A fitted model's guesses for known or invented materials (not calculations).

InLaBaSe4 (No. 11) was studied in ML-DFT-HSE06, where its optical dielectric constant equals 6.09.

The (001) face of Ba7B4Te13 (No. 15) (from the bulk band edges) was studied in ML-r²SCAN+rVV10, where its E_vac − E_VBM equals 4.83 eV.

a Rh(111)/Pd2Si(10−11) (Fe2P type) stack was studied in ML-r²SCAN+rVV10 (remark: this method failed a lab check), where its interfacial cleavage energy equals 3.50 J/m².

Within ML-DFT-PBEsol, the (001) surface of Ti2Al8Ge5 (Cm) is found to have an electron work function of 4.45 eV.

La on Ba's site in BaY2S4 (Pnma) was studied in ML-r²SCAN with HSE06 band edges (remark: further charges may be stable), where its charge-state transition level (1+/0) referenced to the VBM equals 2.66 eV.

WSi2N4 monolayer/Ag(111) was studied in ML-r²SCAN+rVV10, where its unrelaxed W_sep equals 0.45 J/m².

Within ML-HSE06 + SOC, CdZnO (Cd content 12.5%)/InAlN (In content 25%) (substrate: Al0.35Ga0.65N(10−10)) (remark: this method failed a lab check) is found to have a conduction band offset ΔEc (positive if lower in the first layer) of 0.70 eV.

The dilute limit of Ta doping in cobalt metal (No. 223) was studied in ML-DFT-r2SCAN, where its solution energy referenced to the solute's elemental chemical potential equals -0.18 eV.

CoZrB3 (No. 63) was studied in ML-DFT-r2SCAN, where its plasma energy equals 3.01 eV.

The dilute limit of Nb doping in scandium (No. 194) was studied in ML-DFT-r2SCAN, where its solution energy referenced to the solute's elemental chemical potential equals 0.76 eV.

Within ML-PBEsol + SOC, Pt5MgAs (No. 123) is found to have a resistivity ρ at 300 K of 19.5 micro-ohm cm.

Within ML-r²SCAN+rVV10 with HSE06 band edges, monolayer MoSi2N4 on PdTe2 (remark: this method failed a lab check) is found to have a Schottky barrier height for electrons of 1.09 eV.

double-layer La2GeI2 was studied in ML-r²SCAN+rVV10 (remark: this method failed a lab check), where its reversible work of separation per unit interface area equals 0.197 J/m².

InGaAs (In content 68.75%)/In0.25Ga0.75As0.4375Sb0.5625 (substrate: InAs(001)) was studied in ML-HSE06 + SOC (remark: this method failed a lab check), where its conduction band offset ΔEc (positive if lower in the first layer) equals 0.42 eV.

InAlAs (In content 75%)/InAsSb (Sb content 25%) (substrate: InAs(110)) was studied in ML-HSE06 + SOC (remark: this method failed a lab check), where its valence band offset ΔEv (positive if lower in the second layer) equals -0.40 eV.

Within ML-DFT-r2SCAN, C4H2KN5O6 (No. 14) is found to have an isotope-pure κph at T = 300 K, averaged over directions (BTE, r2SCAN) of 0.96 W/m-K.

Mo2BiSrO8 (No. 82) was studied in ML-r²SCAN+U (remark: without LO-TO splitting), where its highest optical phonon frequency at Γ equals 844 cm⁻¹.

Within ML-DFT-HSE06, a F interstitial (F_{i}) in PdMgF6 (No. 148) (remark: further charges may be stable) is found to have a charge-state transition level (0/1-) referenced to the VBM of 2.97 eV.

Within ML-r²SCAN with HSE06's shift, a-B2O3-Ga2O3 (43 mol% Ga2O3, balance B2O3) (remark: a learned potential made the glass; this method failed a lab check) is found to have an estimated E_Tauc of 5.13 eV.

Sr2AuGe3 (P6/mmm) was studied in ML-DFT-r2SCAN, where its estimated energy band gap equals 0.00 eV.

the TiSb2/Ge(110) metal-semiconductor junction was studied in ML-r²SCAN with HSE06 band edges (remark: this method failed a lab check), where its Schottky barrier height for electrons equals 0.56 eV.

The (103) face of Cu2CaAs2 (No. 139) was studied in ML-RPBE, where its RPBE-calculated sulfur adsorption energy ΔE_S* equals -0.65 eV.

Within ML-DFT-HSE06, an Al-for-Sn substitution (Al_{Sn}) in SnCdAg2S4 (No. 121) (remark: further charges may be stable) is found to have a charge-state transition level (1+/0) referenced to the VBM of 0.01 eV.

Ga vacancy in Ca5Ga6O14 (Cmc21) was studied in ML-DFT-HSE06 (remark: further charges may be stable), where its charge-state transition level (1+/0) referenced to the VBM equals 1.51 eV.